{"formula": "SnGe7O16", "sg": "Immm", "xc": "ML-DFT (r2SCAN)", "bulk modulus K [GPa]": 242}
{"formula": "As3FeO12V2", "sg": "P-1", "xc": "ML-r2SCAN+U", "bulk modulus K [GPa]": 108}
{"formula": "CdMgO2", "sg": "R-3m", "xc": "ML-DFT (r2SCAN)", "bulk modulus K [GPa]": 157}
{"formula": "Mg2AgIr3", "sg": "P63/mmc", "xc": "ML-DFT (r2SCAN)", "bulk modulus K [GPa]": 171}
{"formula": "Mg2InTi2", "sg": "R-3m", "xc": "ML-r2SCAN+rVV10", "bulk modulus K [GPa]": 69}
{"formula": "CrO3W", "sg": "P-1", "xc": "ML-r2SCAN+U", "bulk modulus K [GPa]": 201}
{"formula": "Ba4Nd2Cu6O13", "sg": "Pmmm", "xc": "ML-DFT (r2SCAN)", "bulk modulus K [GPa]": 118}
{"formula": "Fe7Ge24Mn32Ni", "sg": "I4mm", "xc": "ML-DFT (r2SCAN)", "bulk modulus K [GPa]": 96}
{"formula": "CuGaGe2P4", "sg": "I-4", "xc": "ML-DFT (r2SCAN)", "bulk modulus K [GPa]": 91}
{"formula": "Al8Fe3Ru4", "sg": "R-3m", "xc": "ML-DFT (r2SCAN)", "bulk modulus K [GPa]": 169}
{"formula": "AlNi4", "sg": "R-3m", "xc": "ML-DFT (r2SCAN)", "bulk modulus K [GPa]": 199}
{"formula": "Ca7Sc14As9", "sg": "P63mc", "xc": "ML-r2SCAN+rVV10", "bulk modulus K [GPa]": 59}